Machine-learning estimates, not calculations

Q: What does surrogate r2SCAN give for the O interstitial in charge state +2 in SiC (4H)?
A: The energy barrier for diffusion (excluding formation) is 2.65 eV.